crystal  space group  case  functional  result
amorphous Al55As45 oxynitride with 23% N  -  -  an ML model of a learned potential  mass density 3.60 g cm⁻³
SnC2S2O6F6  R-3  -  ML-r2SCAN+rVV10  compression modulus 14.5 GPa
Ba4IrO6  R-3c  (01-12) face  an ML model of the study of adsorption in HSE06+D4 (starting from r2SCAN's structures)  HSE06-D4 Ead of H -1.03 eV
VPd4Zn  P4/mmm  -  ML-DFT (r2SCAN)  plasma frequency 4.24 eV